Machine-learning estimates (not first-principles results)

compound & symmetry & functional & lattice contribution to the thermal conductivity at 300 K (directional average, single isotope per element, r2SCAN + BTE) [W m-1 K-1] \\
\hline
GeSiS$_3$ & P-1, triclinic & ML-r2SCAN+rVV10 & 2.3 \\